| Formula | Symmetry | Case | Theory | Remark | Result |
|---|---|---|---|---|---|
| melt-quenched amorphous S-Ta-Ba (11 at.% Ta and 8 at.% Ba, balance S) | - | - | ML-r2SCAN+rVV10 | a learned potential made the glass | Young's modulus E 17.6 GPa |
| FeZnSi2 | Pmc21, #26 | - | ML-PBEsol | - | shear modulus of elasticity 89 GPa |
| melt-quenched amorphous scandium silicon oxide (Sc0.6Si0.4O1.7) | - | - | ML-r2SCAN with HSE06's shift | a learned potential made the glass; this method failed a lab check | estimated Tauc gap 5.86 eV |
| Ba4As2O9 | Fd-3m | - | ML-r2SCAN | - | effective mass of holes 4.8 m_0 |
| Zn(0001) on RuO2(101) (rutile structure) | - | - | ML-r2SCAN+rVV10 | this method failed a lab check | interface separation energy 1.39 J/m² |
| Sr on InGaAs2(001) | - | - | ML-r2SCAN | - | γ_int -3.04 J/m² |
| InP/In0.75Al0.25As on GaSb(001) | - | - | ML-HSE06 + spin-orbit coupling | this method failed a lab check | conduction band step from InP to In0.75Al0.25As -0.14 eV |
| LuTaO4(11-1) [P2/c]/Bi2TeO5(100) [Aem2] heterointerface | - | - | ML-r2SCAN+rVV10 with HSE06 band edges | - | valence band step from Bi2TeO5 to LuTaO4 -1.07 eV |
| LaMg(110) [Pm-3m] deposited on AlAs(110) [F-43m] | - | - | ML-r2SCAN+rVV10 | this method failed a lab check | work of separation per unit area 1.97 J/m² |
| ordered TaIn0.25Al0.75 | P63/mmc, #194 | - | ML-r2SCAN | - | ρ(300 K) 31.3 μΩ-cm |
| β-(AlxGa1−x)2O3 (x = 0.25)–β-Al0.25In0.25Ga1.5O3 heterointerface (substrate: β-Al0.25Ga1.75O3(010)) | - | - | an ML model of a dielectric-dependent hybrid + spin-orbit coupling | this method failed a lab check | conduction band step from β-Al0.5Ga1.5O3 to β-Al0.25In0.25Ga1.5O3 -0.51 eV |
| amorphous Hf53Ta35Ca12 oxynitride with 18% N | - | - | ML-r2SCAN | a learned potential made the glass | static k value 20.5 |
| MgCd4O8 | R-3m | neutral Mg vacancy, Mg-rich | ML-r2SCAN+U | - | formation energy E_f 8.28 eV |
| Ba3Zr on amorphous HfSiO4 | - | - | ML-r2SCAN | a learned potential made the glass; this method failed a lab check | Φ_m,eff 3.61 eV |
| CaBiO3 | R3, #146 | - | ML-r2SCAN | without LO-TO splitting | highest Γ-point phonon frequency 577 1/cm |
| TbTe (terbium monotelluride) | Fm-3m, #225 | - | ML-r2SCAN | - | intraband plasma frequency 6.10 eV |
| La3NbO4Br6 | P63/m, #176 | - | ML-r2SCAN+rVV10 | - | electron band mass 4.8 m_0 |
| CS2 | P21/c | As on C's site | ML-HSE06 | further charges may be stable | (+1/0) defect level above the top of the valence band 1.15 eV |
| Ga2SiTe | I-42d, #122 | - | ML-r2SCAN+rVV10 | without LO-TO splitting | highest Γ-point phonon frequency 417 1/cm |
| FeNiP6 | C2/m, #12 | (001) surface | ML-r2SCAN | - | surface energy 1.26 J/m² |
| CsCu2Se2 | P-62m, #189 | - | ML-r2SCAN | - | shear modulus of elasticity 12.9 GPa |
| γ′-Cu3Al | - | neutral Al-site vacancy, Al-rich | ML-r2SCAN | - | formation energy E_f 2.08 eV |
| Co2Si/O-terminated diamond(111) Schottky contact | - | - | ML-r2SCAN | - | γ_int -2.98 J/m² |
| Mo3C2P | P-6m2, #187 | - | ML-r2SCAN | - | ΔH_f -0.29 eV/atom |
| Pd(001) on a wurtzite-structured AlN(11−20) substrate | - | - | ML-r2SCAN+rVV10 with HSE06 band edges | - | electron Schottky barrier 3.46 eV |
| Gd2NiGa2 | C2/m, #12 | - | ML-r2SCAN | - | incompressibility 78 GPa |
| GaAs1−xPx (x = 0.75)–GaAs heterointerface (substrate: GaAs(110)) | - | - | ML-HSE06 + spin-orbit coupling | this method failed a lab check | conduction band step from GaAs0.25P0.75 to GaAs -0.17 eV |
| AlxGa1−xSb (x = 0.375)–InxGa1−xSb (x = 0.0625) heterointerface (substrate: In0.1875Al0.8125Sb(001)) | - | - | ML-HSE06 + spin-orbit coupling | this method failed a lab check | conduction band step from Al0.375Ga0.625Sb to In0.0625Ga0.9375Sb -0.38 eV |
| ZrAs/ZnO(000-1) Schottky contact | - | - | ML-r2SCAN with HSE06 band edges | this method failed a lab check | electron Schottky barrier 0.06 eV |
| IrSn2/ZnS(001) Schottky contact | - | - | ML-r2SCAN with HSE06 band edges | this method failed a lab check | electron Schottky barrier 1.60 eV |
| W3Si on amorphous Al2O3 | - | - | ML-r2SCAN | a learned potential made the glass; this method failed a lab check | Φ_m,eff 4.15 eV |
| marcasite cobalt disulphide | - | - | ML-HSE06 | - | estimated band gap E_g 0.00 eV |